Values estimated by a neural network for possibly hypothetical materials (not calculations)

[ML-r2SCAN] BaSrSi5N8 (space group C2, No. 5): CB1–CB2 separation = 0.4 eV